Surrogate-model predictions for materials that may not exist (not first-principles results).

1. cobalt tellurite in No. 62: ML-r²SCAN+U, with HSE06's ε∞ static dielectric constant ε_0 16.9
2. K5Pa5Se2S3O10 in No. 1: ML-r²SCAN static dielectric constant ε_0 17.1
3. C11H17FN8O3 in P-1: ML-r²SCAN static dielectric constant ε_0 4.15
4. Sr2CaSe3 in No. 71: ML-r²SCAN and r²SCAN+rVV10 static dielectric constant ε_0 10.7
5. Li6LaAs3 in No. 157: ML-r²SCAN static dielectric constant ε_0 21.1
6. Ba4CuUO8 in No. 2: ML-r²SCAN+U and HSE06 static dielectric constant ε_0 16.4
7. PbPuV2O8 in C2/m: ML-r²SCAN static dielectric constant ε_0 20.3
8. K2ScSbSe4 in R-3m: ML-r²SCAN static dielectric constant ε_0 42.7
9. Ag40PbSi7O32 in Cm: ML-r²SCAN static dielectric constant ε_0 13.3
10. PbCdF6 in No. 148: ML-r²SCAN static dielectric constant ε_0 6.51
11. Hf2Mg2Sn3Ge3O18 in No. 5: ML-r²SCANh static dielectric constant ε_0 12.3
12. RaTiO3 in R3m: ML-r²SCANh static dielectric constant ε_0 30.2
13. NaCrSi2O6 in C2/c: ML-r²SCAN+U and HSE06 static dielectric constant ε_0 7.1
14. Cu2PtZrO5 in Pnma: ML-r²SCAN and HSE06 static dielectric constant ε_0 14.7
15. Ra2YTaO6 in No. 225: ML-PBE0 static dielectric constant ε_0 36.4
16. C16H16N2O in No. 2: ML-r²SCAN+rVV10 and HSE06 static dielectric constant ε_0 3.82
17. MgBi2HfO6 in R3: ML-r²SCAN static dielectric constant ε_0 36.7
18. Al2Hf2O7 in No. 227: ML-r²SCAN+U and HSE06 static dielectric constant ε_0 37.6
19. MnPtO4 in No. 12: ML-r²SCAN+U+rVV10 and HSE06 static dielectric constant ε_0 11.8
20. Ca2PaP3 in C2/m: ML-r²SCAN static dielectric constant ε_0 26.0
21. Ag3TaSe3S in No. 160: ML-r²SCAN static dielectric constant ε_0 5.17
22. LiNiSbO4 in Pmc21: ML-r²SCAN+U and HSE06 static dielectric constant ε_0 10.2
23. RbGa3Te4 in Pbam: ML-r²SCAN and r²SCAN+rVV10 static dielectric constant ε_0 11.7
24. CaGeO4 in No. 2: ML-r²SCAN+rVV10 static dielectric constant ε_0 8.7